Surrogate-model predictions

rhombohedral perovskite AlLaO$_{3}$, Zn$_\text{Al}$–Re$_\text{Al}$ complex / ML-predicted DFT-HSE06 / binding energy (positive if they attract) (Re_Al(+1) + Zn_Al(-1) → Re_Al–Zn_Al(0)): 0.3 eV
B1 MgO, Lu$_\text{Mg}$–F$_\text{O}$ complex / estimated DFT-HSE06 / binding energy (positive if they attract) (Fermi level at mid-gap): -0.64 eV
3C-SiC in F-43m, Cl on C's site next to P on Si's site / ML-DFT-HSE06 / binding energy (positive if they attract) (Fermi level at mid-gap): -0.34 eV
monoclinic ZrO$_{2}$ in P2$_{1}$/c, No. 14, Ta$_\text{Zr}$–C$_\text{Zr}$ complex / ML-predicted DFT-HSE06 / binding energy (positive if they attract) (C_Zr(+1) + Ta_Zr(+1) → C_Zr–Ta_Zr(+2)): 0.22 eV
bixbyite In2O3 in Ia-3, interstitial Li next to interstitial Li / ML-estimated DFT-HSE06 / binding energy (positive if they attract) (between neutral defects): -0.2 eV
c-Si, Be$_\text{i}$–Sn$_\text{Si}$ complex / ML-predicted DFT-HSE06 / binding energy (positive if they attract) (Sn_Si(0) + Be_i(0) → Sn_Si–Be_i(0)): 0.24 eV
cubic Y$_{2}$O$_{3}$, Na$_\text{i}$–Si$_\text{Y}$ complex / ML-predicted DFT-HSE06 / binding energy (positive if they attract) (between neutral defects): 1.97 eV
B3 AlAs, Te$_\text{As}$–K$_\text{Al}$ complex / estimated DFT-HSE06 / binding energy (positive if they attract) (K_Al(-1) + Te_As(+1) → K_Al–Te_As(0)): 0.76 eV